ML estimates (not first-principles results):

| Formula | Symmetry | Case | Method | Remark | Result |
|---|---|---|---|---|---|
| NaSi$_{2}$P$_{3}$ | C2/c | - | ML-DD-r2SCANH with spin-orbit coupling | - | predicted electronic band gap 1.8 eV |
| Gd$_{2}$Mo$_{3}$Se$_{12}$ | Pba2 | at 300 kelvin | ML-r2SCAN | - | isotope-pure lattice thermal conductivity (LTC) 0.7 W/(m K) |
| CaSnS$_{2}$ | P4/nmm | - | ML-r2SCAN+rVV10 | - | shear elastic modulus 35 GPa |
| Fr$_{2}$PaP$_{4}$ | I$\bar{4}$2d | (001) surface plane | ML-r2SCAN | - | surface energy γ 0.2 J m-2 |
| orthorhombic KGdF$_{4}$ | - | - | ML-r2SCAN | - | predicted electronic band gap 6.5 eV |
| SrBi$_{2}$Ta$_{2}$O$_{9}$ | Cmc2$_{1}$ | point defect Sn$_{\mathrm{Bi}}$ | an ML model of the study of a defect (r2SCAN, against HSE06's band edges) | further charges may be stable | defect formation energy at mid-gap under the most favorable growth conditions 1.1 eV |
| SiC | P6$_{3}$mc | point defect Al$_{\mathrm{Si}}$ | an ML model of the study of a defect (r2SCAN, against HSE06's band edges) | further charges may be stable | defect formation energy at mid-gap under the most favorable growth conditions 0.7 eV |
| Gd2O2Te | I4/mmm | (101) surface, from the bulk band edges | ML-HSE06 | - | ionization potential 3.6 eV |
| AgPd6PtS8 | P-4 | neutral Ag vacancy, Ag-rich | ML-r2SCAN | - | defect formation enthalpy ΔH$_{f}$ 1.2 eV |
| PtBr$_{2}$Cl$_{2}$ | Cmmm | - | ML-r2SCAN+rVV10 | - | m$_{e}$* 0.6 m₀ |
| SrLaZn$_{10}$Ru$_{3}$Rh$_{5}$ | Pmmm | - | ML-r2SCAN | - | plasma frequency ω$_{p}$ 3.3 eV |
| ZrRu$_{2}$ on a 6H-SiC(0001) substrate | - | - | ML-r2SCAN with HSE06 band edges | this method failed a lab check | Schottky barrier height for electrons 0.9 eV |